Estimates for ideal, clean interfaces

ML-estimated r2SCAN+rVV10 run on InP(100) (F-43m) on SrTiN₂(001) (P4/nmm) finished: ideal work of separation (W_sep) = 0.91 J/m^2
ML-estimated r2SCAN+rVV10 run on YNi₂(100) (Fd-3m) on NbP(001) (I4₁md) finished: ideal work of separation (W_sep) = 3.6 J/m^2
ML-estimated r2SCAN+rVV10 run on Pm-3n Nb3Sn(111) on I4/mmm Tb2O2Te(101) (remark: this method failed a lab check: work of separation) finished: ideal work of separation (W_sep) = 1.91 J/m^2
ML-estimated r2SCAN+rVV10 run on ZrSi₂(010) (Cmcm) on MgTe(10-10) (P6₃mc) (remark: this method failed a lab check: work of separation) finished: ideal work of separation (W_sep) = 1.11 J/m^2